# Properties predicted by machine learning for known or invented materials

When Hf24Co8CN3 (P4/n) is calculated with ML-DFT-r2SCAN, the resistivity–mean free path product along the best axis is 25 ×10⁻¹⁶ Ω m². When cubic barium selenide (BaSe) (Fm-3m) (300 K) is calculated with ML-r²SCAN+rVV10, the frequency ω at which the normalized cumulative κL reaches 50% is 62 cm⁻¹.